ML-r²SCAN gives RuIrSb (Pnma, no. 62) an interband ε2 (5 eV) of 10.1. ML-r²SCAN predicts that HfTaNb2Si4 (Fmmm) has an interband ε2 (5 eV) of 12.5. ML-r²SCAN predicts that Ir₃Ga₇ (Im3̄m, no. 229) has an interband ε2 (5 eV) of 11.1. ML-r²SCAN predicts that Zr₂Tl₄SnRu₃Au₂ (Cmmm, no. 65) has an interband ε2 (5 eV) of 8.9. ML-r²SCAN gives Zn₃Cu₁₀B₂S₁₆ (P3̄m1, no. 164) an interband ε2 (5 eV) of 5.17. ML-r²SCAN gives P₄Pt₂AlGe (P6̄m2, no. 187) an interband ε2 (5 eV) of 11.8. ML-r²SCAN predicts that Mn3Ir2Si4 (C2/m) has an interband ε2 (5 eV) of 10.4. ML-r²SCAN predicts that InSi₄AgBi₂ (R3̄m, no. 166) has an interband ε2 (5 eV) of 7.00. ML-r²SCAN gives CoAuAl₂ (P4/mmm, no. 123) an interband ε2 (5 eV) of 7.94. ML-r²SCAN gives BaIr2Al2 (P63/mcm) an interband ε2 (5 eV) of 4.97. ML-r²SCAN predicts that MnAg₃ (Pm3̄n, no. 223) has an interband ε2 (5 eV) of 4.25. ML-r²SCAN gives PdGeSe (P2₁3, no. 198) an interband ε2 (5 eV) of 7.55. ML-r²SCAN predicts that Sc5SbCl8 (Pcca) has an interband ε2 (5 eV) of 2.26. ML-r²SCAN gives CaMg₂Hf₂ (Cmcm, no. 63) an interband ε2 (5 eV) of 3.77. ML-r²SCAN gives ErNb₂Al₂₀ (Fd3̄m, no. 227) an interband ε2 (5 eV) of 8.06. ML-r²SCAN predicts that NiZnBi (F-43m) has an interband ε2 (5 eV) of 7.63. ML-r²SCAN gives PdCuSb (Imm2, no. 44) an interband ε2 (5 eV) of 7.42. ML-r²SCAN gives Ti₂TaNb₈ (C2/m, no. 12) an interband ε2 (5 eV) of 17.0. ML-r²SCAN gives Rh₄Ga₃Be (I4/mmm, no. 139) an interband ε2 (5 eV) of 5.33. ML-r²SCAN gives Hf₃Ta₄Ti₂Nb₃ (I4/mmm, no. 139) an interband ε2 (5 eV) of 13.8. ML-r²SCAN gives Ti3Mo2Sn4 (C2/m) an interband ε2 (5 eV) of 12.3. ML-r²SCAN gives ZrRh₅P (P4/mmm, no. 123) an interband ε2 (5 eV) of 10.0. ML-r²SCAN predicts that Y₂TlAsPd₈ (Pmma, no. 51) has an interband ε2 (5 eV) of 7.19. ML-r²SCAN+rVV10 predicts that Y2ScCaBi4 (P2/m) has an interband ε2 (5 eV) of 8.8. ML-r²SCAN gives Cu₈RuIr₂ (Immm, no. 71) an interband ε2 (5 eV) of 6.29. ML-r²SCAN gives LaAu5Zn (Pnma) an interband ε2 (5 eV) of 6.48. ML-r²SCAN gives VPdAu (P6₃/mmc, no. 194) an interband ε2 (5 eV) of 7.24. ML-r²SCAN gives Ti₂PtC (R3̄m, no. 166) an interband ε2 (5 eV) of 11.6. ML-r²SCAN gives Sc₄AgIn₃ (P4/mmm, no. 123) an interband ε2 (5 eV) of 9.8. ML-r²SCAN predicts that Sr7Mg3Zr9Zn3Sb12Pt2 (Imm2) has an interband ε2 (5 eV) of 9.1. ML-r²SCAN predicts that YPd₂Al₂ (P4/nmm, no. 129) has an interband ε2 (5 eV) of 6.76. ML-r²SCAN gives Y₄Sc₃Ge₃BiSeS₄ (Pmmm, no. 47) an interband ε2 (5 eV) of 7.54.